Rough figures, taken from calculations and perturbed at random

Q: What does approximate HSE06 give for a B_Al substitution next to a vacant nitrogen site in wurtzite AlN (remark: B_Al–v_N can rearrange into a lower defect)?
A: The binding energy of the pair in charge state +3 is 2.46 eV.

Task: estimate the approximate HSE06 result for a single Al atom replacing Si next to B occupying one Si site in alpha-quartz SiO2 (P3221) (remark: the host may rearrange around Al_Si–B_Si(0)).
Answer: binding energy (positive if they attract) (between neutral defects) 1.55 eV

Task: estimate the approximate HSE06 result for an iron atom occupying a gallium site paired with an indium atom occupying a gallium site in wurtzite GaN.
Answer: binding energy (positive if they attract) (Fe_Ga(0) + In_Ga(0) + h⁺ → Fe_Ga–In_Ga(+1)) 0.33 eV

Task: estimate the approximate HSE06 result for the nearest-neighbour configuration of N on the O sublattice and a single H interstitial in monoclinic ZrO2 (remark: N_O–H_i(+6) may not be converged).
Answer: binding energy (positive if they attract) (N_O(+5) + H_i(+1) → N_O–H_i(+6)) -0.83 eV

Q: What does approximate HSE06 give for silicon replacing a hafnium atom next to zirconium substituting for hafnium in polar orthorhombic HfO2?
A: The binding energy (positive if they attract) (Fermi level at mid-gap) is -0.06 eV.

Q: What does approximate HSE06 give for As on Ge's site next to As on Ge's site in germanium?
A: The binding energy (positive if they attract) (As_Ge(+1) + As_Ge(+1) → As_Ge–As_Ge(+2)) is -0.45 eV.

Task: estimate the approximate HSE06 result for a complex of substitutional Zn on the In sublattice and Zn substituting for In in cubic InP (F-43m) (remark: the host may rearrange around Zn_In–Zn_In(0)).
Answer: neutral-state association energy 0.16 eV

Q: What does approximate HSE06 give for Mg on Zn's site next to Sn on Zn's site in wurtzite ZnO (P63mc)?
A: The binding energy (positive if they attract) (Mg_Zn(0) + Sn_Zn(+1) → Mg_Zn–Sn_Zn(+1)) is 0.08 eV.

Task: estimate the approximate HSE06 result for an empty O lattice site in the first coordination shell of substitutional Hf on the Al site in sapphire (Al2O3).
Answer: binding energy of the complex formed via Hf_Al(0) + v_O(0) → Hf_Al–v_O(0) 1.85 eV

Q: What does approximate HSE06 give for H at an interstitial site paired with the Mg-on-B substitution at nearest-neighbour distance in h-BN (P63/mmc)?
A: The binding energy (positive if they attract) (between neutral defects) is 5.89 eV.

Task: estimate the approximate HSE06 result for the first-neighbour pair formed by Y occupying one Hf site and the Al-on-Hf substitution in HfZrO4 (Pc) (an ordered alloy) (remark: the host may rearrange around Al_Hf–Y_Hf(0)).
Answer: binding energy for all-neutral constituents 0.48 eV

Q: What does approximate HSE06 give for a nearest-neighbor pair of gallium on the silicon site and arsenic on the silicon site in SiGe, ordered as zinc blende (the real alloy is random) (remark: As_Si–Ga_Si(0) can rearrange into a lower defect)?
A: The neutral complex dissociation energy is 1.42 eV.

Q: What does approximate HSE06 give for the In-on-Cd substitution and a vacant Cd site on neighbouring sites in zinc-blende CdTe (F-43m)?
A: The binding energy in the neutral charge state is 1.87 eV.

Q: What does approximate HSE06 give for the C_O substitutional defect and C substituting for O on neighbouring sites in bixbyite In2O3 (remark: C_O–C_O(+8) is lower with its parts further apart; C_O–C_O(+8) may not be converged; the host may rearrange around C_O(+4); a level of C_O–C_O may be missing)?
A: The binding energy (positive if they attract) (C_O(+4) + C_O(+4) → C_O–C_O(+8)) is -4.19 eV.

Task: estimate the approximate HSE06 result for C replacing a Si atom paired with an extra, interstitial H atom in 4H-SiC.
Answer: stabilization energy of the pair in C_Si(0) + H_i(0) → C_Si–H_i(0) 2.18 eV

Task: estimate the approximate HSE06 result for a nearest-neighbor pair of substitutional Ga on the Sn sublattice and Ga substituting for Sn in litharge-type SnO.
Answer: binding energy (positive if they attract) (Ga_Sn(0) + Ga_Sn(0) → Ga_Sn–Ga_Sn(0)) 0.29 eV

Task: estimate the approximate HSE06 result for the 1NN complex of substitutional Si on the Ga site with the Al-on-Ga substitution in crystalline InGaZnO4, with Ga and Zn ordered in rows.
Answer: binding energy (positive if they attract) (Al_Ga(0) + Si_Ga(+1) → Al_Ga–Si_Ga(+1)) -0.03 eV

Q: What does approximate HSE06 give for As in place of one C atom paired with an extra, interstitial C atom in cubic diamond (C)?
A: The complex binding energy with E_F at the conduction band's bottom is 5.14 eV.

Q: What does approximate HSE06 give for a single F atom replacing O as a nearest neighbour of F on the O sublattice in quartz-type GeO2?
A: The binding energy for F_O(+1) + F_O(+1) → F_O–F_O(+2) is -0.49 eV.

Q: What does approximate HSE06 give for the Ga monovacancy and substitutional F on the O site side by side in β-Ga2O3 (C2/m) (remark: v_Ga can rearrange into a lower defect)?
A: The fixed-charge binding energy (q = 0) is 1.23 eV.